Properties predicted by machine learning (not simulated directly).

Crystal; Space group; Case; Theory; Remark; Result
Ba₀.₅Pb₀.₅Zr₀.₂₅Hf₀.₇₅O₃/PbSn₀.₇₅Hf₀.₂₅O₃, pseudomorphic on K₀.₅Na₀.₅Ta₀.₇₅Nb₀.₂₅O₃(001); -; -; an ML model of a dielectric-dependent hybrid + SOC; this method failed a lab check; band offset CBM(PbHf₀.₂₅Sn₀.₇₅O₃) − CBM(Ba₀.₅Pb₀.₅Zr₀.₂₅Hf₀.₇₅O₃) -0.62 eV
CaTi₂O₅; P3̄c1; (101̄2)-oriented surface, from the bulk band edges; ML-HSE06; -; VBM depth below vacuum 7.79 eV
monolayer MoS2 on Ta2Se; -; -; ML-r²SCAN+rVV10 with HSE06 band edges; this method failed a lab check; E_c − E_F at the interface 0.15 eV
rutile-type RuO₂ (100) on tetragonal HgI₂ (001); -; -; ML-r²SCAN+rVV10; this method failed a lab check; ideal work of separation (W_sep) 0.28 J m⁻²
amorphous B8Co5Fe80Ta7; -; -; ML-r2SCAN; "a learned potential made the glass; the modulus is about 15% above a fully relaxed glass's"; elastic modulus 154 GPa
Mo2P; P4/nmm; -; ML-LDA; -; enthalpy of formation -0.42 eV per atom
Cs₄Rb₂SrGe₂Cl₁₄; Cc; -; ML-r²SCAN+rVV10; -; electron effective mass m* 2.46 m_0
I41/amd Mo2N(001) on I4/mcm Co2B(101); -; -; ML-r²SCAN+rVV10; this method failed a lab check; ideal work of separation (W_sep) 4.07 J m⁻²
Zr₆CrTe₃I₉; P1; -; ML-r²SCAN+rVV10; -; modulus of elasticity in shear 15.4 GPa
a-GeTeSe (atomic ratio Ge:Te:Se = 27:32:41); -; -; ML-r²SCAN with HSE06's shift; "a learned potential made the glass; this method failed a lab check"; estimated band gap energy by the Tauc method 0.99 eV
LaV₄O₈; C2/m; -; ML-HSE06; -; ε_∞ 5.12
ML PbI₂ in contact with Ta (111); -; -; ML-r²SCAN+rVV10; -; W_ad (unrelaxed) 1.05 J m⁻²
Co₃Ni₂Pt₃; Immm; -; ML-r2SCAN; -; bulk modulus 224 GPa
TlGdSe₂; R3̄m; -; ML-r²SCAN+rVV10; -; m_h* 0.298 m_0
amorphous Al81La11Sr8 oxide; -; -; ML-r²SCAN+rVV10; a learned potential made the glass; formation energy per atom -3.31 eV per atom
CaRh₄In₃; P4/mmm; (001)-oriented surface; ML-r2SCAN; -; surface energy γ 1.42 J m⁻²
CsGdGeS₄; P2₁/c; -; ML-r²SCAN+rVV10; -; electron effective mass m* 2.9 m_0
selenium(VI) oxide; C2/m; -; ML-GW (G₀W₀@r²SCAN); -; estimated electronic band gap 6.01 eV
LaYCo₂C₂; P4₂/mcm; (001)-oriented surface; ML-r2SCAN; -; surface energy γ 1.57 J m⁻²
Fm-3m Fe3Si(110) on Fm-3m Mg2Sn(110); -; -; ML-r²SCAN+rVV10; this method failed a lab check; ideal work of separation (W_sep) 2.17 J m⁻²
a-Zr–Si–O (21 at.% Zr, 12.3 at.% Si and 66.7 at.% O); -; -; ML-r²SCAN with HSE06's shift; "a learned potential made the glass; this method failed a lab check"; estimated band gap energy by the Tauc method 5.39 eV
Ru; P63/mmc; dilute Pt solute; ML-r2SCAN; -; heat of solution with respect to the pure elemental solute 0.10 eV
Ca2Zn2Sn; C2/m; -; ML-r2SCAN; -; modulus of elasticity in shear 28.9 GPa
AlGaO₃; Pnma; (121)-oriented surface; an ML model of the study of adsorption in HSE06+D4 (starting from r²SCAN's structures); -; H adsorption energy (HSE06+D4) 0.11 eV
cubic CoSi₂ (111)/orthorhombic Ba₂In₂O₅ (100); -; -; ML-r²SCAN+rVV10 with HSE06 band edges; this method failed a lab check; E_c − E_F at the interface 0.60 eV
cubic YPt₃ (110) on hexagonal CdS (0001)A, lattice match 2; -; -; ML-r²SCAN+rVV10; this method failed a lab check; ideal work of separation (W_sep) 2.06 J m⁻²
Mg8RhTi31C40; P4/m; neutral C vacancy, C-rich; ML-r2SCAN; -; formation energy E_f -0.32 eV
Y₄Rh₇P₆; Im3̄m; interchange of one Y atom and one Rh atom, charge: 0; ML-r2SCAN; -; energy required to interchange two atoms on nearby lattice sites 3.85 eV
CsRh₃S₅; C2/m; -; ML-HSE06; -; enthalpy of formation -0.77 eV per atom
c-BN (001) covered by V₃Pd; -; -; ML-r²SCAN with HSE06 band edges; this method failed a lab check; E_c − E_F at the interface 3.31 eV
CdTe/Hg0.5Zn0.0625Mg0.4375Te on CdSe0.75Te0.25(110); -; -; ML-HSE06 + SOC; this method failed a lab check; band offset VBM(CdTe) − VBM(Hg₀.₅Zn₀.₀₆₂₅Mg₀.₄₃₇₅Te) 0.06 eV
amorphous Zn38Bi27Lu24Mo11 oxide; -; -; ML-r²SCAN+rVV10; a learned potential made the glass; elastic modulus 68 GPa